compound & method & result \\
\hline
interface of InₓGa₁₋ₓAs (x = 0.8125) with InₓGa₁₋ₓAs (x = 0.5) on AlAs₀.₅Sb₀.₅(110) & ML-HSE06 + SOC & predicted Eg(In₀.₈₁₂₅Ga₀.₁₈₇₅As) 0.42 eV \\
interface of AlAs₁₋ₓSbₓ (x = 0.125) with In₀.₁₈₇₅Ga₀.₈₁₂₅As₀.₆₈₇₅Sb₀.₃₁₂₅ on GaAs(110) & ML-HSE06 + SOC & predicted Eg(AlAs₀.₈₇₅Sb₀.₁₂₅) 1.6 eV \\
interface of In₀.₁₈₇₅Al₀.₃₇₅Ga₀.₄₃₇₅N with In₀.₀₆₂₅Al₀.₆₈₇₅Ga₀.₂₅N on In₀.₁₂₅Al₀.₈₇₅N(0001) & ML-HSE06 + SOC & predicted Eg(In₀.₁₈₇₅Al₀.₃₇₅Ga₀.₄₃₇₅N) 3.1 eV \\
interface of In₀.₃₇₅Ga₀.₆₂₅As₀.₈₁₂₅P₀.₁₈₇₅ with Si₁₋ₓGeₓ (x = 0.25) on Si(001) & ML-HSE06 + SOC & predicted Eg(In₀.₃₇₅Ga₀.₆₂₅As₀.₈₁₂₅P₀.₁₈₇₅) 0.8 eV \\
ZnS0.125Te0.875/ZnSe0.8125Te0.1875 on GaAs(001) & ML-HSE06 + SOC & predicted Eg(ZnS₀.₁₂₅Te₀.₈₇₅) 1.7 eV \\
interface of In₀.₂₅Al₀.₆₈₇₅Ga₀.₀₆₂₅As with Al₀.₈₇₅Ga₀.₁₂₅As₀.₃₁₂₅Sb₀.₆₈₇₅ on InAs₀.₂₅P₀.₇₅(001) & ML-HSE06 + SOC & predicted Eg(In₀.₂₅Al₀.₆₈₇₅Ga₀.₀₆₂₅As) 1.6 eV \\
interface of In₀.₀₆₂₅Al₀.₈₇₅Ga₀.₀₆₂₅Sb with GaAs₁₋ₓSbₓ (x = 0.9375) on InAs₀.₉₃₇₅Sb₀.₀₆₂₅(110) & ML-HSE06 + SOC & predicted Eg(In₀.₀₆₂₅Al₀.₈₇₅Ga₀.₀₆₂₅Sb) 1.3 eV \\
In0.75Ga0.25As/In0.1875Al0.8125As on InP(001) & ML-HSE06 + SOC & predicted Eg(In₀.₇₅Ga₀.₂₅As) 0.44 eV \\
interface of InₓGa₁₋ₓAs (x = 0.5) with InₓAl₁₋ₓAs (x = 0.5625) on GaSb(001) & ML-HSE06 + SOC & predicted Eg(In₀.₅Ga₀.₅As) 0.27 eV \\
interface of CdTe with ZnₓCd₁₋ₓTe (x = 0.375) on Cd₀.₃₁₂₅Mg₀.₆₈₇₅S₀.₁₈₇₅Te₀.₈₁₂₅(001) & ML-HSE06 + SOC & predicted Eg(CdTe) 1.2 eV \\
interface of InₓAl₁₋ₓP (x = 0.25) with AlₓGa₁₋ₓAs (x = 0.8125) on In₀.₅Ga₀.₅As(001) & ML-HSE06 + SOC & predicted Eg(In₀.₂₅Al₀.₇₅P) 1.7 eV \\
interface of InₓGa₁₋ₓAs (x = 0.125) with In₀.₁₂₅Al₀.₆₂₅Ga₀.₂₅As on GaAs(001) & ML-HSE06 + SOC & predicted Eg(In₀.₁₂₅Ga₀.₈₇₅As) 1.1 eV \\
interface of Al₀.₅₆₂₅Ga₀.₄₃₇₅As₀.₆₈₇₅Sb₀.₃₁₂₅ with InₓGa₁₋ₓAs (x = 0.375) on GaAs(001) & ML-HSE06 + SOC & predicted Eg(Al₀.₅₆₂₅Ga₀.₄₃₇₅As₀.₆₈₇₅Sb₀.₃₁₂₅) 1.4 eV \\
interface of InₓGa₁₋ₓAs (x = 0.5) with In₀.₃₇₅Ga₀.₆₂₅As₀.₀₆₂₅Sb₀.₉₃₇₅ on InAs(001) & ML-HSE06 + SOC & predicted Eg(In₀.₅Ga₀.₅As) 0.30 eV \\
Cd0.9375Mg0.0625Se0.5625Te0.4375/CdSe0.625Te0.375 on Hg0.5625Mg0.4375S(001) & ML-HSE06 + SOC & predicted Eg(Cd₀.₉₃₇₅Mg₀.₀₆₂₅Se₀.₅₆₂₅Te₀.₄₃₇₅) 1.1 eV \\
interface of AlₓGa₁₋ₓP (x = 0.375) with AlₓGa₁₋ₓP (x = 0.5) on In₀.₀₃Al₀.₉₇P(110) & ML-HSE06 + SOC & predicted Eg(Al₀.₃₇₅Ga₀.₆₂₅P) 2.2 eV \\
interface of AlAs₁₋ₓSbₓ (x = 0.5) with AlₓGa₁₋ₓSb (x = 0.0625) on AlSb(001) & ML-HSE06 + SOC & predicted Eg(AlAs₀.₅Sb₀.₅) 1.2 eV \\
GaAs0.6875P0.3125/Zn0.375Mg0.625S on GaAs(001) & ML-HSE06 + SOC & predicted Eg(GaAs₀.₆₈₇₅P₀.₃₁₂₅) 1.6 eV \\
GaAs0.4375Sb0.5625/In0.5Al0.5As on GaSb(001) & ML-HSE06 + SOC & predicted Eg(GaAs₀.₄₃₇₅Sb₀.₅₆₂₅) 0.31 eV \\
Al0.3125Ga0.6875P/Al0.5625Ga0.4375As on GaP0.875Sb0.125(001) & ML-HSE06 + SOC & predicted Eg(Al₀.₃₁₂₅Ga₀.₆₈₇₅P) 2.1 eV \\
In0.125Ga0.875As0.25P0.75/In0.25Al0.75P on GaP(001) & ML-HSE06 + SOC & predicted Eg(In₀.₁₂₅Ga₀.₈₇₅As₀.₂₅P₀.₇₅) 1.9 eV \\
Hg0.0625Mg0.9375S/In0.1875Ga0.8125As on In0.375Ga0.625As(001) & ML-HSE06 + SOC & predicted Eg(Hg₀.₀₆₂₅Mg₀.₉₃₇₅S) 3.5 eV \\
In0.75Ga0.25As/Al0.5In0.5As0.25Sb0.75 on GaAs(001) & ML-HSE06 + SOC & predicted Eg(In₀.₇₅Ga₀.₂₅As) 0.48 eV \\
Ge/Al0.75Ga0.25As0.9375Sb0.0625 on Si0.6875Ge0.3125(001) & ML-HSE06 + SOC & predicted Eg(Ge) 0.6 eV \\